According to ML-r²SCAN, ZnZr2 (Fm-3m, no. 225) has a bulk resistivity at room temperature of 57 μΩ cm.
At the ML-r²SCAN level, Cu3Ni2Pt6Zn8 (R-3m, no. 166) shows a bulk resistivity at room temperature of 7.3 μΩ cm.
According to ML-r²SCAN, Pd2Rh3V3 (Pmmm, no. 47) has a bulk resistivity at room temperature of 29.6 μΩ cm.
At the ML-PBEsol + SOC level, Ag2Hf13Pd5 (P-3m1, no. 164) shows a bulk resistivity at room temperature of 62 μΩ cm.